formula  theory  Gibbs free energy of grain boundary segregation [eV]
Pt dissolved in Co at 600 K  ML-DFT (r2SCAN)  -0.31
Be dissolved in Al at 750 K  ML-DFT (r2SCAN)  -0.37
Zr dissolved in Ta at 400 K  ML-DFT (r2SCAN)  -0.55
Sr in Cu at 400 K  ML-DFT (r2SCAN)  -2.00